Neural-network predictions for real and hypothetical materials (not simulated directly)

BaO4SiSr(101) slab (space group Imma, #74), from the bulk band edges
functional: ML-HSE06
ionization potential: 4.60 eV

Ti3Ba on SiO2
functional: ML-r2SCAN
remark: a learned potential made the glass; this method failed a lab check
effective work function: 2.81 eV